A fitted model's guesses for materials that may not exist.

compound & space group & functional & mean LO phonon frequency ω$_{LO}$ [meV] \\
\hline
K$_{4}$Be$_{6}$B$_{3}$Se$_{5}$O$_{9}$ & Pmn2$_{1}$ & ML-r2SCAN & 43.3 \\